Within ML-r²SCAN, intermetallic Sr3ScIn4 (space group P6_3/mmc, No. 194) is found to have a C13 of 20 GPa. Ta35Ag28BIrRh7 (space group R-3, No. 148) was studied in ML-r²SCAN, where its C13 equals 123 GPa. Within ML-r²SCAN, Sm2Mg5ZrAl5Os2 (space group P4/mmm, No. 123) is found to have a C13 of 53 GPa. Within ML-r²SCAN, Mg2Te3O8 (space group C2/c, No. 15) is found to have a C13 of 28 GPa.